Output of a DFT surrogate for known or invented materials.

ML-HSE06 + SOC run on junction between In0.4375Al0.25Ga0.3125As0.5P0.5 and In0.1875Ga0.8125P grown on In0.125Al0.875As(001) (remark: this method failed a lab check) finished: VBO (first layer relative to the second layer) = -0.05 eV
ML-r²SCAN+rVV10 run on (101)-oriented tetragonal Sc2Sn2Te surface (I4_1/amd) finished: work function = 4.10 eV
ML-r²SCAN with HSE06 band edges run on orthorhombic NaCdSb (Pbca), vacancy on the Na sublattice, in the growth environment that most promotes this defect (remark: further charges may be stable) finished: defect formation energy with EF halfway between the VBM and CBM = 0.17 eV
ML-HSE06+D3 run on monoclinic CdGeSiO5 (C2/c) finished: ΔHf = -2.07 eV/atom
ML-r2SCAN meta-GGA run on Cu24Al7Te (Pm-3m), (221) surface finished: work function = 4.61 eV
ML-r²SCAN+U run on (100)-oriented tetragonal Ce2AlInCu2Pb2O8 surface (I-4) finished: IP = 4.00 eV
ML-r2SCAN meta-GGA run on Ti4Mn3Ru (Pmmm) finished: K0 = 117 GPa
ML-HSE06 + SOC run on junction between In0.875Al0.125As and In0.4375Ga0.5625As0.4375Sb0.5625 grown on In0.25Al0.75Sb(001) (remark: this method failed a lab check) finished: VBO (first layer relative to the second layer) = -0.36 eV
ML-GGA-PBEsol run on (2-1-13)-oriented trigonal La9YBe6CoB13 surface (P31m) finished: work function = 2.83 eV
ML-r²SCAN+rVV10 run on P6/mmm TaB2(10-12) on P63/mmc MoTe2(0001) (remark: this method failed a lab check) finished: ideal work of separation (W_sep) = 1.27 J/m^2
ML-r²SCAN+rVV10 run on a-Al0.75Hf0.18Ti0.07O1.63 (remark: a learned potential made the glass) finished: mass per unit volume = 4.70 g/cm³
ML-r²SCAN+rVV10 with HSE06 band edges run on Ba3Sb2O (Pbam), C on O's site, in the growth that favours it most (remark: further charges may be stable) finished: defect formation energy with EF halfway between the VBM and CBM = 4.46 eV
ML-r2SCAN meta-GGA run on trigonal ScInN (P-3m1) finished: ΔHf = -1.26 eV/atom
ML-r2SCAN meta-GGA run on a-Sn0.56Ga0.2In0.18Al0.06O1.78 (remark: a learned potential made the glass) finished: static relative permittivity = 14.1
ML-r²SCAN+U run on NaFe(NO4)F·2H2O (P21/m) (remark: without LO-TO splitting) finished: ω_max(Γ) = 3740 cm⁻¹
ML-r2SCAN meta-GGA run on TlSn(SO4)F (P-1) (remark: without LO-TO splitting) finished: ω_max(Γ) = 1141 cm⁻¹
ML-r2SCAN meta-GGA run on orthorhombic Pa2SnB2 (Pmmn) finished: ΔHf = -0.53 eV/atom
ML-r2SCAN meta-GGA run on amorphous Ge34Te37Se22Sb7 (remark: a learned potential made the glass) finished: static relative permittivity = 22.7
ML-r2SCAN meta-GGA run on Ba2MgZn4In3 (Cmcm) finished: predicted electronic band gap = 0.00 eV
ML-r²SCAN+rVV10 with HSE06 band edges run on film of tetragonal WSi2(110) on monoclinic As2Se3(010) (remark: this method failed a lab check) finished: Schottky barrier to the conduction band = 1.13 eV
ML-r²SCAN+rVV10 run on amorphous Sn86Cu14 oxide (remark: a learned potential made the glass) finished: modulus of elasticity = 123 GPa
ML-r²SCAN with HSE06 band edges run on V3Sn contact to InGaP2(001) (remark: this method failed a lab check) finished: Schottky barrier to the conduction band = 0.84 eV
ML-r²SCAN with HSE06 band edges run on cubic ZnF2 (Fm-3m), Al atom occupying a Zn lattice site, in the growth environment that most promotes this defect (remark: further charges may be stable) finished: defect formation energy with EF halfway between the VBM and CBM = -1.33 eV
ML-HSE06 + SOC run on InAs0.1875P0.8125/InAs0.4375P0.5625 on AlAs0.5Sb0.5(001) (remark: this method failed a lab check) finished: CBO (second layer relative to the first layer) = -0.12 eV
ML-HSE06 hybrid DFT run on rhombohedral IrF3 (R-3c) finished: electronic dielectric constant = 3.84
ML-r2SCAN meta-GGA run on a-Al0.59Hf0.3Ti0.11O1.71 (remark: a learned potential made the glass) finished: static relative permittivity = 13.5
ML-r2SCAN meta-GGA run on a-ZrO2 covered by Ta3Sr (remark: a learned potential made the glass; this method failed a lab check) finished: effective work function (EWF) = 3.54 eV
ML-r²SCAN+rVV10 run on K2CaSnS4 (I-42m) finished: conduction-band effective mass = 0.56 mₑ
ML-r²SCAN+U run on orthorhombic NaCuO2 (Cmcm), Na–Cu antisite pair, charge: 0 finished: close anti-site pair energy = 2.62 eV
ML-r2SCAN meta-GGA run on (010)-oriented orthorhombic Ca2MgO3 surface (Imm2) finished: surface energy = 0.83 J/m^2
ML-r²SCAN+U run on monoclinic BaNi2F8 (C2), at a temperature of 300 K finished: lattice thermal conductivity without isotope scattering = 2.09 W/mK
ML-r²SCAN with HSE06 band edges run on Mo2C contact to GaN(10-10) (remark: this method failed a lab check) finished: Schottky barrier to the conduction band = 0.89 eV